Surrogate-model predictions

Formula, Space group, Case, Method, Remark, Result
baddeleyite-type HfO2, -, vacant Hf site beside N on the O site, surrogate HSE06, shallow levels aren't counted, "-3/-5 level, VBM-referenced 3.26 eV"
"SiGe, ordered as zinc blende (the real alloy is random)", -, Al on the Ge sublattice with the Ga_Si substitutional defect as its nearest neighbour, surrogate HSE06, shallow levels aren't counted, ε(-1/-2) above the valence band maximum 0.4 eV
monoclinic ZrO2, -, N_i defect next to one Ga atom in place of a host Zr atom, ML-estimated HSE06, shallow levels aren't counted, transition level above valence band (+2/+1) 1.56 eV
"Hf0.5Zr0.5O2 in hafnia's polar orthorhombic form, with Hf and Zr in alternate (001) planes", -, La at a Zr site paired with a vacancy on the Hf site, ML-predicted HSE06, shallow levels aren't counted, "+1/0 level, VBM-referenced 0.79 eV"
4H-SiC, -, Be atom occupying a Si site paired with Sn in place of one C atom, estimated HSE06, shallow levels aren't counted, transition level above valence band (+1/0) 0.61 eV
beta-Si3N4, -, Be occupying one Si site as a nearest neighbour of B occupying one Si site, ML-estimated HSE06, shallow levels aren't counted, -2/-3 ionization level above the VBM 2.62 eV
α-Al2O3, R-3c, Ni_Al-Ti_Al pair, estimated HSE06, shallow levels aren't counted, transition level above valence band (-2/-3) 7.14 eV
diamond cubic Si, Fd-3m, nearest-neighbour configuration of one Ge atom in place of a host Si atom and Mn at an interstitial site, surrogate HSE06, shallow levels aren't counted, thermodynamic +1/0 level above the valence band 1 eV
anatase TiO2, -, nearest-neighbor pair of Y substituting for Ti and Br replacing an O atom, surrogate HSE06, shallow levels aren't counted, ε(+2/0) − E_V 1.13 eV
w-AlN, -, complex of substitutional manganese on the aluminum sublattice and an aluminum atom at an interstitial site, surrogate HSE06, shallow levels aren't counted, +2/+1 charge-state transition energy above the VBM 3.92 eV
hexagonal La2O3, -, S_O-Mn_i complex, surrogate HSE06, shallow levels aren't counted, location of ε(+5/+3) above the valence band edge 1.61 eV
"zircon, ZrSiO4", -, Cr_i defect immediately neighbouring the Mo-on-Zr substitution, surrogate HSE06, shallow levels aren't counted, thermodynamic charge transition level (0/-1) from the valence band 5.08 eV
molybdenite (MoS2), P63/mmc, one Re atom in place of a host Mo atom in the first coordination shell of B substituting for Mo, ML-estimated HSE06, shallow levels aren't counted, ε(-1/-2) above the valence band maximum 0.97 eV
wurtzite GaN, P63mc, Ge on Ga's site next to interstitial Fe, estimated HSE06, shallow levels aren't counted, transition level above valence band (+3/+2) 0.34 eV
rhombohedral LaAlO3, R-3c, C_O-Mg_Al pair, ML-HSE06, shallow levels aren't counted, ε(+1/-1) above the valence band maximum 2.93 eV
h-BN, P63/mmc, Fe_i defect next to a single La atom replacing B, ML-HSE06, shallow levels aren't counted, 0/-1 charge-state transition energy above the VBM 5.02 eV
α-quartz SiO2, P3221, nearest-neighbor pair of a V_Si vacancy and Nb on the Si site, estimated HSE06, shallow levels aren't counted, -1/-2 ionization level above the VBM 5.33 eV
"In0.5Ga0.5As, with In and Ga in alternate (001) planes (the real alloy is mostly random)", -, substitutional P on the Ga sublattice next to Ti on the In site, ML-HSE06, shallow levels aren't counted, energy of the +3/+1 transition above the valence band top 0.2 eV
beta-Ga2O3, -, nearest-neighbor pair of C substituting for Ga and Al on the Ga site, estimated HSE06, shallow levels aren't counted, "+2/+1 level, VBM-referenced 0.44 eV"
"hafnon, HfSiO4", -, nearest-neighbor pair of Ti substituting for Hf and Nb replacing a Si atom, ML-estimated HSE06, shallow levels aren't counted, E(0/-1) − E_VBM 4.89 eV
sinoite (Si2N2O), -, Be on Si's site next to C on Si's site, estimated HSE06, shallow levels aren't counted, transition level above valence band (+1/0) 0.46 eV
zinc-blende ZnTe, -, Mn on Zn's site next to a vacancy of Te, ML-predicted HSE06, shallow levels aren't counted, ε(+2/+1) − E_V 0.61 eV
"crystalline InGaZnO4, with Ga and Zn ordered in rows", -, Be on In's site next to Zn on In's site, estimated HSE06, shallow levels aren't counted, transition level above valence band (+2/+1) 0.02 eV
diamond, -, C interstitial paired with interstitial N, ML-estimated HSE06, shallow levels aren't counted, thermodynamic 0/-1 level above the valence band 3.65 eV
zinc-blende InP, -, Ni_i interstitial beside a vacant P site, estimated HSE06, shallow levels aren't counted, +3/+2 thermodynamic level (from VBM) 0.11 eV
diamond-cubic Ge, Fd-3m, Te_Ge substitutional defect adjacent to As at a site normally held by Ge, ML-estimated HSE06, shallow levels aren't counted, +2/+1 thermodynamic level (from VBM) 0.21 eV